Estimates for ideal, clean interfaces

Pd$_{16}$S$_{7}$(110) deposited on Ru$_{2}$Si(010)
functional: estimated r²SCAN+rVV10
interface separation energy: 3.2 J/m2

Ti$_{2}$AlN(10-10) deposited on NbTe$_{4}$(110)
functional: estimated r²SCAN+rVV10
interface separation energy: 1.1 J/m2

NdB$_{3}$O$_{6}$(10-1) deposited on LaAsTe(001)
functional: estimated r²SCAN+rVV10
interface separation energy: 0.7 J/m2

NiSi(001) deposited on LaS(100)
functional: estimated r²SCAN+rVV10
interface separation energy: 1.8 J/m2

hexagonal CuAlO$_{2}$(10-10) deposited on Sr$_{2}$TiO$_{4}$(001)
functional: estimated r²SCAN+rVV10
interface separation energy: 0.6 J/m2

ZrW$_{2}$(111) deposited on Mg(0001)
functional: estimated r²SCAN+rVV10
interface separation energy: 3.5 J/m2

V$_{6}$Si$_{5}$(110) deposited on LiTaO$_{3}$(11-20)
functional: estimated r²SCAN+rVV10
remark: this method failed a lab check: work of separation
interface separation energy: 1.8 J/m2

HoHg(111) deposited on Ru(0001)
functional: estimated r²SCAN+rVV10
interface separation energy: 3.4 J/m2

P-31m Ta2N(10-10) on R-3m Bi4Se3(0001)
functional: estimated r²SCAN+rVV10
interface separation energy: 2.3 J/m2

TiAl(110) deposited on Ge(110)
functional: estimated r²SCAN+rVV10
remark: this method failed a lab check: work of separation
interface separation energy: 2.5 J/m2

P-6m2 GaSe(0001) on F-43m BP(111)B
functional: estimated r²SCAN+rVV10
interface separation energy: 0.3 J/m2

Cr$_{3}$C$_{2}$(001) deposited on WC(10-11)
functional: estimated r²SCAN+rVV10
interface separation energy: 5.4 J/m2

P63/mmc Cd(10-11) on P4/mmm Sr2Nb5O9(001)
functional: estimated r²SCAN+rVV10
interface separation energy: 1 J/m2

hexagonal Co(0001) deposited on PtGe(011)
functional: estimated r²SCAN+rVV10
interface separation energy: 2.7 J/m2

ZrPtGe(001) deposited on ZrSi(010)
functional: estimated r²SCAN+rVV10
interface separation energy: 2.9 J/m2

Pm-3m NiAl(110) on Pmn21 AgCd2GaS4(010)
functional: estimated r²SCAN+rVV10
remark: this method failed a lab check: work of separation
interface separation energy: 1.2 J/m2

TaSe$_{3}$(001) deposited on Ac(111)
functional: estimated r²SCAN+rVV10
interface separation energy: 2 J/m2

Nb(100) deposited on Gd$_{2}$Ti$_{2}$O$_{7}$(100)
functional: estimated r²SCAN+rVV10
remark: this method failed a lab check: work of separation
interface separation energy: 1.9 J/m2

Ca(111) deposited on monoclinic BiVO$_{4}$(11-1)
functional: estimated r²SCAN+rVV10
remark: this method failed a lab check: work of separation
interface separation energy: 2.8 J/m2

ZrAl$_{3}$(001) deposited on Pt$_{2}$Si(112)
functional: estimated r²SCAN+rVV10
interface separation energy: 3.4 J/m2

PdSb$_{2}$(110) deposited on DyNiSb(110)
functional: estimated r²SCAN+rVV10
remark: this method failed a lab check: work of separation
interface separation energy: 1.9 J/m2

rock salt-structured KBr(110) with a Ca(111) overlayer
functional: estimated r²SCAN+rVV10
remark: this method failed a lab check: a work of adhesion's change between two substrates
work of interfacial separation per unit area: 0.4 J/m2

Ag(100) deposited on Lu$_{2}$O$_{3}$(110)
functional: estimated r²SCAN+rVV10
remark: this method failed a lab check: work of separation
interface separation energy: 1 J/m2

W5Si3-structured W$_{5}$Si$_{3}$(101) with a Pb(111) overlayer
functional: estimated r²SCAN+rVV10
remark: this method has passed no lab check, and failed one on pairs that react
work of interfacial separation per unit area: 1.8 J/m2

RuAl(110) deposited on MgAl$_{2}$C$_{2}$(0001)
functional: estimated r²SCAN+rVV10
remark: this method failed a lab check: work of separation
interface separation energy: 2.6 J/m2

Hf$_{5}$Ge$_{3}$(10-10) deposited on Zr$_{5}$Te$_{4}$(100)
functional: estimated r²SCAN+rVV10
interface separation energy: 1.7 J/m2

P2/c YTaO4(001) on P21/c TaON(100)
functional: estimated r²SCAN+rVV10
interface separation energy: 2.7 J/m2

InP(110) deposited on MgRh$_{2}$O$_{4}$(110)
functional: estimated r²SCAN+rVV10
interface separation energy: 2.5 J/m2

TaC(100) deposited on Mo(110)
functional: estimated r²SCAN+rVV10
interface separation energy: 3.8 J/m2

V(110) on SrVO3(110) (cubic perovskite structure)
functional: estimated r²SCAN+rVV10
remark: this method has passed no lab check, and failed one on pairs that react
work of interfacial separation per unit area: 3.1 J/m2

Ta$_{2}$B(211) deposited on Ba$_{2}$SnO$_{4}$(001)
functional: estimated r²SCAN+rVV10
remark: this method failed a lab check: work of separation
interface separation energy: 1.3 J/m2

bcc W(110) deposited on HgCdTe$_{2}$(100) [zincblende (110)]
functional: estimated r²SCAN+rVV10
remark: this method failed a lab check: work of separation
interface separation energy: 2.1 J/m2